monoclinic Br2ClLa (space group C2/m), (001) facet
functional: ML-r2SCAN+rVV10
ionization potential: 7.76 eV

monoclinic Ca2GaO6Sb (space group P21/c), (11-3) facet
functional: ML-r2SCAN
ionization potential: 6.43 eV

triclinic Cs4Ga2H10KLa (space group P-1), (1-10) facet
functional: ML-r2SCAN
ionization potential: 3.11 eV

Cs2Sr2W3O12 (space group P213), (100) surface
functional: ML-r2SCAN
ionization potential: 6.27 eV

LiTlPbO4 (space group Imma), (110) surface
functional: ML-r2SCAN
ionization potential: 6.49 eV

hexagonal Ca4S5Sc2Te2 (space group P-6m2), (10-10) facet
functional: ML-r2SCAN+rVV10
ionization potential: 4.66 eV

CaHf5O11 (space group P42/mmc), (100) surface
functional: ML-r2SCAN
ionization potential: 6.18 eV

monoclinic HoLaLi2Te4 (space group P2/m), (31-1) facet
functional: ML-r2SCAN+rVV10
remark: 4f levels left out
ionization potential: 5.06 eV

CaBi2Pa2O9 (space group I4/mmm), (101) surface
functional: ML-r2SCAN
ionization potential: 5.82 eV

hexagonal yttrium(III) phosphate (space group P-62m), (21-30) facet
functional: ML-r2SCAN
ionization potential: 7.26 eV

monoclinic Ga5N10Ta3 (space group C2/m), (151) facet
functional: ML-r2SCAN
ionization potential: 5.30 eV

trigonal Ca2GeTe3 (space group P-3m1), (10-11) facet
functional: ML-r2SCAN+rVV10
ionization potential: 4.58 eV